Output of a DFT surrogate

With ML-r2SCAN+rVV10, we obtain for the cubic NaCl (100)/orthorhombic InGaN$_{2}$ (010) [wurtzite (10-10)] interface, fit 2 (remark: this method failed a lab check) a W$_{sep}$ of 0.6 J/m2.